# Machine-learning estimates for known or invented materials

K2CBr4 (space group P4/mmm) by ML-r2SCAN+U+rVV10 shifted to the HSE06 gap -> Δn at 589 nm 0.25
MgSc6InAg (space group Cm) by ML-r²SCAN -> real part ε1 of the complex permittivity for 633 nm light -4.0
Ni3ZnS3 (space group P63/m) by ML-r2SCAN+rVV10 -> atomic volume 15.1 Å^3/atom
CdCu3SbS5 (space group Pc) by ML-r2SCAN+rVV10 -> formation energy with SOC -0.36 eV per atom
AlRuCoMn (space group F-43m) by ML-r²SCAN -> density of states at the Fermi energy 0.448 per eV per atom
Pt3SnAg2Ga6Y9 (space group P4/mmm) by ML-r²SCAN -> lowest plasma frequency ωp 1.76 eV
junction between ZnCdSe (Zn content 25%) and CdMgTe (Cd content 12.5%), pseudomorphic on InSb(110) by ML-HSE06+SOC -> predicted Eg(Cd0.125Mg0.875Te) 2.53 eV
TlMn2CoS4 (space group I-42m) by ML-r²SCAN -> θCW -1065 K
UCe2Sr3Sb6 (space group C2/m) by ML-r2SCAN+rVV10 -> Drude plasma energy (maximum over directions) 0.83 eV
Mg3Rh4Li (space group I4/mmm) by ML-r²SCAN -> interband ε2 at 1 eV 13.9
La3Ni2Al3 (space group Cmcm), (111) surface by ML-r²SCAN -> azimuthally averaged tensile surface stress 1.05 N/m
PdCaF4 (space group I4/mcm) by ML-r²SCAN -> vibrational free energy at 298 K 15 meV per atom
Ga2MgSe4 (space group I-4), V_{Se}, in the growth that favours it most by ML-r2SCAN with HSE06 band edges (remark: further charges may be stable) -> formation energy (charge 0, Fermi level at VBM) 1.86 eV
Y3Ca21B8O8 (space group Pm-3m) by ML-r²SCAN -> interband ε2 at 1.25 eV 8.7
Rh5MgSc4 (space group P4/mmm) by ML-r²SCAN -> solar absorptance of an opaque sample 39.6 %
BaAgP (space group P-6m2) by ML-r2SCAN+rVV10 -> predicted V(dE_g/dV) -0.28 eV
AlV14Co3B9N27 (space group C2/m) by ML-r²SCAN -> log-log slope of magnetic moment versus volume 1.61
AlPd4Mn3 (space group Pmmm) by ML-r²SCAN -> ρ0λ product 21.4 ×10⁻¹⁶ Ω m²
LaSrRbBr6 (space group P-31c) by ML-r2SCAN+SOC -> spin-splitting parameter α of the valence band 0.0000 eV Å
BaSr7Zn4As8 (space group P-1) by ML-r2SCAN+rVV10 -> maximum phonon frequency 228 cm-1
junction between InAlAs (In content 25%) and GaAsSb (Sb content 50%), pseudomorphic on InP(001) by ML-HSE06+SOC -> predicted Eg(GaAs0.5Sb0.5) 0.73 eV
Hf2Co4Pd5Pt5 (space group Pmc21) by ML-r²SCAN -> density 14.8 g cm⁻³
Pm-3m TiTc(110) on Fm-3m SrTe(100) by ML-r2SCAN+rVV10 with HSE06 band edges (remark: this method failed a lab check) -> EF − Ev at the interface 1.85 eV
V2CuH12 (space group P-1) by ML-r2SCAN+rVV10 -> vibrational free energy at 298 K 171 meV per atom